ML estimates:

Formula  Space group  System  Functional  Remark  Result
Sc2RhGaSi  C2/m  -  ML-r²SCAN  -  plasma energy ħω_p 2.6 eV
Fe2WO4  C2/c  native W interstitial (W_{i}), growth conditions most conducive to defect formation  ML-r²SCAN with HSE06 band edges  further charges may be stable  formation energy with the Fermi level at midgap 4.8 eV
Cd5MnSe6  C2/m  -  ML-r²SCAN and PBEsol+U  -  ion-clamped dielectric constant 11
BaHgZn2Ga  P4/mmm  -  ML-r²SCAN  -  plasma energy ħω_p 4.7 eV
ZnV2O6  P42/mnm  Li on Zn's site, in the growth that favours it most  ML-r²SCAN with HSE06 band edges  further charges may be stable  formation energy with the Fermi level at midgap 0.7 eV
AlP  F-43m  O on P's site, in the growth that favours it most  ML-r²SCAN with HSE06 band edges  further charges may be stable  formation energy with the Fermi level at midgap 2.6 eV
amorphous Hf2Y2O7 in contact with gallium antimonide  -  -  ML-r²SCAN with hybrid band edges  a learned potential made the glass; this method failed a lab check  conduction-band edge of Hf2Y2O7 above that of GaSb 2.3 eV
Mo3Pt  I-4  -  ML-r²SCAN  without LO-TO splitting  highest Γ-point phonon frequency 256 cm^-1
CaAl2N2  R-3m  -  ML-r²SCAN  -  static dielectric constant 14
RbW2SCl10  I41/amd  -  ML-HSE06  -  ion-clamped dielectric constant 3.7
In2SbP  I-42d  Ge on P's site  ML-r²SCAN+rVV10 with HSE06 band edges  further charges may be stable  acceptor ionization energy (-/0) 0.0 eV
KAl4O2N3  P-4m2  Sm incorporated on the K sublattice (Sm_{K})  ML-HSE06  further charges may be stable; 4f levels left out  charge-state transition level (0/+) referenced to the VBM 4.2 eV
C2H3KN8O2  P-1  -  ML-r²SCAN and r²SCAN+rVV10  -  ion-clamped dielectric constant 2.8
β-(InxGa1−x)2O3 (x = 0.125)/β-(AlxGa1−x)2O3 (x = 0.375) heterostructure grown on β-Al0.25Ga1.75O3(−201)  -  -  an ML model of a dielectric-dependent hybrid with spin–orbit coupling  this method failed a lab check  conduction-band edge of β-Al0.75Ga1.25O3 above that of β-In0.25Ga1.75O3 0.7 eV
Bi2TeF4  R-3m  (10-17) surface plane  ML-r²SCAN+rVV10  -  VBM depth below vacuum 5.3 eV
Ba3Mg4In4  Immm  (105) surface plane  ML-r²SCAN  -  surface energy γ 0.6 J m-2
SrHfP2  R3m  -  ML-HSE06  -  estimated Eg 0.0 eV
Al53Sb  F-43m  -  ML-HSE06  -  formation energy 0.1 eV per atom
I-42m Cu2CdSnS4(001) on R-3c Al2O3(0001), fit 2  -  -  ML-r²SCAN+rVV10  this method failed a lab check  work of separation 0.9 J m-2
Mg0.125Cd0.1875Zn0.6875O/AlxGa1−xN (x = 0.25) heterostructure grown on GaN(0001)  -  -  ML-HSE06 with spin–orbit coupling  this method failed a lab check  valence-band edge of Mg0.125Cd0.1875Zn0.6875O above that of Al0.25Ga0.75N 0.2 eV
zinc selenide (001)/erbium arsenide interface  -  -  ML-r²SCAN  -  interfacial energy per unit area (γ_int) -0.2 J m-2
K(110) on KBr(110) (rock salt structure)  -  -  ML-r²SCAN+rVV10  this method failed a lab check  work of separation 0.2 J m-2
Ge3N4  P2/m  N vacancy  ML-HSE06  further charges may be stable  charge-state transition level (0/+) referenced to the VBM 2.0 eV
MoOTe7I5  Pcca  -  ML-r²SCAN+rVV10  -  compression modulus 17 GPa